ML-r2SCAN+rVV10 with HSE06 band edges predicts that a copper interstitial defect (Cu_i) in Ba2MgAs2 in Cmc21, No. 36 (in the growth that favours it most) (remark: further charges may be stable) has a formation energy with the Fermi level at midgap of 0.79 eV.

an ML model of the study of a defect (r2SCAN, against HSE06's band edges) predicts that a hydrogen interstitial defect (H_i) in CaTiO3 (calcium titanate) in Pnma, No. 62 (remark: further charges may be stable) has an E_form (mid-gap Fermi level, growth conditions favoring the defect) of 0.11 eV.

an ML model of the study of a defect (r2SCAN, against HSE06's band edges) predicts that P on Si's site in SiS2 in I-42d (remark: further charges may be stable) has an E_form (mid-gap Fermi level, growth conditions favoring the defect) of 0.72 eV.

an ML model of the study of a defect (r2SCAN, against HSE06's band edges) gives a hydrogen interstitial defect (H_i) in AgSbTeS in C2/m, No. 12 (remark: further charges may be stable) an E_form (mid-gap Fermi level, growth conditions favoring the defect) of 1.20 eV.